These calculated values have been blurred a little, so none is exact

Within approximate HSE06, a silicon atom occupying a gallium site beside sulfur replacing a nitrogen atom in wurtzite GaN is found to have a Fermi-level-dependent binding energy at the valence band's top of -0.7 eV.
Within approximate HSE06, a complex of the B-on-C substitution and Mg substituting for C at nearest-neighbour separation in C [Fd-3m] is found to have a complex binding energy, B_C(-1) + Mg_C(-1) → B_C–Mg_C(-2) of -1.37 eV.
The Al_Si-H_i pair in zircon, ZrSiO4 was studied in approximate HSE06, where its equilibrium binding energy at the valence band's top equals 0.29 eV.
Within approximate HSE06, the Ga_Al-Ga_Al complex in α-Al2O3 is found to have a binding energy (positive if they attract) (Ga_Al(0) + Ga_Al(+1) → Ga_Al–Ga_Al(+1)) of 0.41 eV.
Within approximate HSE06, Ca substituting for Zr and Ti substituting for Zr on neighbouring sites in m-ZrO2 is found to have a pair binding energy at total charge -3 of -0.35 eV.
Mg at an Al site paired with a Sr atom occupying a La site in rhombohedral perovskite LaAlO3 was studied in approximate HSE06, where its binding energy of the complex formed via Mg_Al(0) + Sr_La(0) → Mg_Al–Sr_La(0) equals 0.48 eV.
Within approximate HSE06, a Se_As substitution beside an In atom occupying a Ga site in zinc-blende GaAs [F-43m] is found to have a binding energy with pair and constituents neutral of 0.46 eV.
Within approximate HSE06, a Li_Zn substitution paired with Li at a Zn site in wurtzite ZnO [P63mc] (remark: a level of Li_Zn(0) may be missing; Li_Zn probably holds its hole too weakly here) is found to have a neutral complex dissociation energy of 0.12 eV.
Within approximate HSE06, a Ga_Si substitution paired with an O atom occupying a C site in 4H-SiC is found to have a binding energy of the 0 complex of 0.99 eV.
A complex of a Te vacancy and a H atom at an interstitial site in zinc-blende ZnTe was studied in approximate HSE06 (remark: v_Te–H_i can rearrange into a lower defect; v_Te can rearrange into a lower defect), where its neutral binding energy equals 2.04 eV.
The Mg_Zn-O_i complex in InGaZnO4 [P2/m] (an ordered alloy) was studied in approximate HSE06, where its binding energy (positive if they attract) (Mg_Zn(0) + O_i(+1) → Mg_Zn–O_i(+1)) equals -0.25 eV.
Within approximate HSE06, a nearest-neighbor pair of a Cu interstitial and N in place of one O atom in monoclinic HfO2 [P21/c] is found to have a stabilization energy of the pair in N_O(-1) + Cu_i(+1) → N_O–Cu_i(0) of 0.73 eV.
Within approximate HSE06, a complex of a single La atom replacing Hf and N occupying one O site at nearest-neighbour separation in Hf0.5Zr0.5O2 in hafnia's polar orthorhombic form, with Hf and Zr in alternate (001) planes is found to have an energy released by the reaction La_Hf(-1) + N_O(+3) → La_Hf–N_O(+2) of 0.85 eV.
A Mg vacancy beside a Na atom occupying a Mg site in rock-salt MgO was studied in approximate HSE06, where its charge-conserving binding energy for Na_Mg(0) + v_Mg(+1) → Na_Mg–v_Mg(+1) equals 0.59 eV.
Within approximate HSE06, Zn at a site normally held by Si with an interstitial Cr atom as its nearest neighbour in diamond cubic Si is found to have an energy lowering upon pairing, Zn_Si(-2) + Cr_i(+1) → Zn_Si–Cr_i(-1) of 1.54 eV.
Within approximate HSE06, Si occupying one N site immediately neighbouring Si on the N sublattice in β-Si3N4 is found to have a binding energy (positive if they attract) (Si_N(-1) + Si_N(+1) → Si_N–Si_N(0)) of 3.75 eV.
Within approximate HSE06, C on Si's site next to Ga on Si's site in alpha-quartz SiO2 [P3221] is found to have a binding energy with the Fermi level at mid-gap of 0.89 eV.
F substituting for S paired with a Re atom occupying a Mo site in 2H-MoS2 [P63/mmc] was studied in approximate HSE06 (remark: the donor level of Re_Mo is probably too deep), where its E_B (neutral) equals 0.43 eV.
The V_Si-H_i pair in Si2N2O [Cmc21] was studied in approximate HSE06 (remark: v_Si–H_i(-3) may not be converged; the host may rearrange around v_Si(-2); v_Si can rearrange into a lower defect), where its charge-conserving binding energy for v_Si(-2) + H_i(-1) → v_Si–H_i(-3) equals 4.51 eV.
Within approximate HSE06, substitutional Li on the Ga sublattice beside Fe in place of one Ga atom in monoclinic Ga2O3 is found to have a binding energy of the pair in charge state -2 of -0.36 eV.
Yttrium substituting for lanthanum beside a hafnium atom occupying a lanthanum site in hexagonal La2O3 was studied in approximate HSE06, where its binding energy (positive if they attract) (Hf_La(-1) + Y_La(0) → Hf_La–Y_La(-1)) equals -0.26 eV.
Within approximate HSE06, the nearest-neighbour pair of Si occupying one Hf site and F substituting for O in HfSiO4 [I41/amd] is found to have a neutral complex dissociation energy of 2.65 eV.
The 1NN complex of Na substituting for Sr with a single Sc atom replacing Ti in tetragonal SrTiO3 [I4/mcm] was studied in approximate HSE06 (remark: sensitive to the host's soft mode; the perfect host can distort, which the reference lacks; the host may rearrange around Na_Sr–Sc_Ti(0)), where its binding energy with pair and constituents neutral equals 0.32 eV.
The B_Ge-B_Ge complex in diamond-cubic Ge was studied in approximate HSE06, where its charge-conserving binding energy for B_Ge(-1) + B_Ge(-1) → B_Ge–B_Ge(-2) equals -1.08 eV.